# Learned estimates of DFT results for materials that may not exist

We ran ML-DD-r²SCANH on monoclinic ZrSc₂O₅ (space group P2₁/c, monoclinic) and found that its smallest vertical gap relative to the band gap Eg, both from DD-r2SCANH is 0.031 eV.